Please note that all values here are machine-learned estimates of the indicated method's results, not actual calculations or measurements. Some random noise has been added.

System: Hf0.5Zr0.5O2 in hafnia's polar orthorhombic form, with Hf and Zr in alternate (001) planes containing the B_i defect and substitutional As on the Hf site as nearest neighbours (remark: all defects neutral); functional: ML-predicted HSE06; defect-pair binding energy: 2.9 eV.
This section concerns a pair of adjacent defects in InGaAs2 comprising the Mo_i defect and substitutional P on the Ga site, whose binding energy (cost of moving the two defects far apart, all species neutral) in ML-predicted HSE06 is 2.3 eV.
Entry for an interstitial Li atom with Bi occupying one S site as its nearest neighbour in WS2 (P63/mmc): ML-predicted HSE06 pair stabilization energy (energy saved by combining two neutral defects into a neutral complex) = 1.4 eV.
For a defect pair in 3C-SiC with Pd at an interstitial site next to O at an interstitial site, we find the ML-predicted HSE06 binding energy (energy released when two neutral defects form a neutral pair) to be 1.85 eV.
With ML-predicted HSE06, the pair binding energy (neutral charge states, negative if unbound) for a single Nb atom replacing Te directly beside the Ge-on-Te substitution in monolayer MoTe2 is 1.1 eV.
Applied to an extra Co atom between lattice sites in the first coordination shell of an extra Pd atom between lattice sites in AlAs, ML-predicted HSE06 gives the binding energy (neutral pair relative to its separate neutral parts, positive if bound) as 1.0 eV.
